Machine-learning estimates for known or invented materials.

formula & symmetry & case & functional & remark & result \\
\hline
In$_6$Ta$_3$Sc$_{15}$Zr$_4$Th & P$\bar{6}$m2 & - & ML-DFT (r2SCAN) & - & Drude plasma frequency 1.81 eV \\
ZnGeO$_3$ & R$\bar{3}$ & Li replacing Zn & ML-DD-RSH-CAM & further charges may be stable & (+/0) level relative to the valence band maximum 1.36 eV \\
Cd$_2$CuSiP$_2$S$_2$ & Cm & - & ML-r²SCAN+rVV10 & - & enthalpy of formation -0.40 eV atom⁻¹ \\
Sb(0001)/B-terminated AlB$_2$(10$\bar{1}$4) interface & - & - & ML-r²SCAN+rVV10 & this method failed a lab check & work of separation 0.79 J/m^2 \\
Be15Al4O21 & Cm & (001) surface & an ML model of the study of adsorption in HSE06+D4 (starting from r²SCAN's structures) & - & ΔE$_{ads}$(NH$_3$) at the HSE06-D4 level -1.56 eV \\
monoclinic BaHfSi3O9 & C2/c & at 300 K & ML-DFT (r2SCAN) & - & lattice thermal conductivity κ$_{pure}$ of isotopically pure material 2.85 W/(m·K) \\
MoMgO$_4$ & P2/c & N replacing O & ML-r²SCAN with HSE06 band edges & further charges may be stable & (+/0) level relative to the valence band maximum 1.74 eV \\
TaY$_{15}$Si$_{16}$ & Cmm2 & - & ML-DFT (r2SCAN) & - & B$_0$ 93 GPa \\
Zr$_2$SrSiSb & Pmn2$_1$ & - & ML-r²SCAN+rVV10 & - & estimated bandgap energy 0.00 eV \\
Al$_2$Zn$_2$S$_5$ (116) & I$\bar{4}$m2 & from the bulk band edges & ML-r²SCAN+rVV10 & - & IP 6.41 eV \\
AlCa$_2$GeAs & P2$_1$/m & - & ML-DFT (r2SCAN) & - & shear modulus G 25.6 GPa \\
Mg6GaGe2 & Immm & (011) surface & ML-DFT (r2SCAN) & - & surface energy 0.74 J/m^2 \\
amorphous Y$_{0.62}$La$_{0.38}$O$_{1.5}$ & - & - & ML-r²SCAN with HSE06's shift & a learned potential made the glass; this method failed a lab check & estimated Tauc gap 5.10 eV \\
Te2Sb & I4/mmm & (101) surface & ML-r²SCAN+rVV10 & - & surface energy 0.29 J/m^2 \\
TiCuPtAl & F-43m & - & ML-DFT (r2SCAN) & - & enthalpy of formation -0.76 eV atom⁻¹ \\
amorphous silicon strontium oxynitride (Sr/(Si+Sr) = 0.24, N/(N+O) = 0.36) & - & - & ML-DFT (r2SCAN) & a learned potential made the glass & zero-frequency dielectric constant 8.2 \\
AlAgTe$_2$ (100) & Ibam & - & ML-DFT (r2SCAN) & - & meta-GGA (r2SCAN) adsorption energy for *S 0.33 eV \\
CdAs2 & I4122 & O on As's site, in the growth that favours it most & ML-r²SCAN+rVV10 with HSE06 band edges & further charges may be stable & formation energy ΔE$_f$ with the Fermi level at the center of the bandgap 1.63 eV \\
F-43m CdSe(110) on I-42d CuInSe2(101) & - & - & ML-r²SCAN+rVV10 with HSE06 band edges & - & valence band offset ΔE$_v$ (positive if lower in the substrate) -0.60 eV \\
amorphous Ge$_{0.26}$Te$_{0.25}$Se$_{0.49}$ & - & - & ML-r²SCAN+rVV10 & a learned potential made the glass & formation energy E$_f$ -0.10 eV atom⁻¹ \\
Ga$_2$Fe$_5$Si (110) & Cmcm & - & ML-DFT (r2SCAN) & - & surface energy 1.71 J/m^2 \\
CoIn$_2$/β-Ga$_2$O$_3$(001) stack & - & - & ML-r²SCAN with HSE06 band edges & this method failed a lab check & Schottky barrier height for electrons 0.80 eV \\
GeSe(001) with a Co$_2$FeSi(110) overlayer & - & - & ML-r²SCAN+rVV10 with HSE06 band edges & this method failed a lab check & Schottky barrier height for electrons 0.82 eV \\
monoclinic HfZrO$_4$(001) [ferroelectric hafnia (100)]/CuInS$_2$(103) heterojunction & - & - & ML-r²SCAN+rVV10 with HSE06 band edges & - & valence band offset ΔE$_v$ (positive if lower in the substrate) -3.07 eV \\
RuTe$_2$(100)/trigonal GeO$_2$(10$\bar{1}$1) heterojunction & - & - & ML-r²SCAN+rVV10 with HSE06 band edges & - & valence band offset ΔE$_v$ (positive if lower in the substrate) 2.88 eV \\
monoclinic HfO$_2$(10$\bar{1}$) with an YAg(100) overlayer, fit 3 & - & - & ML-r²SCAN+rVV10 with HSE06 band edges & this method failed a lab check & Schottky barrier height for electrons 0.94 eV \\
AuAl2 on InGaP2(110) & - & - & ML-DFT (r2SCAN) & - & interfacial energy γ 0.79 J/m^2 \\
MoTeS & P6$_3$mc & neutral S vacancy, under sulfur-rich conditions & ML-r²SCAN+rVV10 & - & formation enthalpy 3.35 eV \\
Cd$_3$Ti in contact with HfSiO$_4$ & - & - & ML-DFT (r2SCAN) & a learned potential made the glass & rigid work of separation 0.76 J/m^2 \\
AlF3 & Pm-3m & - & ML-hybrid DFT (HSE06) & - & high-frequency dielectric constant 1.86 \\
La$_4$Ge$_2$C (001) & Cmce & - & an ML model of the study of adsorption in HSE06+D4 (starting from r²SCAN's structures) & - & energy change on sulfur adsorption using the HSE06 hybrid functional with Grimme's D4 dispersion -2.97 eV \\
I4/mcm Zr2Ni(110) on P21/m ZrSe3(001) & - & - & ML-r²SCAN+rVV10 with HSE06 band edges & this method failed a lab check & Schottky barrier height for electrons -0.05 eV \\